junction between PbZrO3 and KTaO3 (substrate: LaInO3(001))
functional: an ML model of a dielectric-dependent hybrid with spin–orbit coupling
remark: this method failed a lab check
CBO (second layer − the first layer): -0.7 eV